{"compound": "BeGaBO₄", "space_group": "#24", "method": "ML-DFT (r2SCAN)", "remark": "without LO-TO splitting", "top zone-centre optical mode [cm^-1]": 1027}
{"compound": "Cu₆P₂Se₅S₃", "space_group": "#6", "method": "ML-r2SCAN+rVV10", "electron band mass [m_0]": 0.41}